Surrogate-model predictions for real and hypothetical materials

CuBeGaSe3 (space group Cm) / ML-r²SCAN+rVV10 / hole effective mass m_p*: 0.60 m₀
Ba3GeZr2O9 (space group P-3m1) / ML-DFT (r2SCAN) / hole effective mass m_p*: 2.13 m₀
YBe3As3 (space group R-3) / ML-DFT (r2SCAN) / hole effective mass m_p*: 0.281 m₀
HfV3OF17 (space group Pc) / ML-r²SCAN+U / hole effective mass m_p*: 29.8 m₀
Al2SiAs2Se2 (space group P-42m) / ML-r²SCAN+rVV10 / hole effective mass m_p*: 0.64 m₀
NaMg2TcN4 (space group Pmn21) / ML-DFT (r2SCAN) / hole effective mass m_p*: 3.8 m₀
Bi2Mg10Te7 (space group Cmc2_1) / ML-DFT (r2SCAN) / hole effective mass m_p*: 1.05 m₀
C4H9F5La2O15 (space group Cc) / ML-r²SCAN+rVV10 / hole effective mass m_p*: 23.1 m₀